A: In5Te2Se6 has an ML-estimated rigidity modulus of 14.5 GPa.

Rb2Li2GeS4 is associated with an ML-estimated shear modulus of 13 GPa.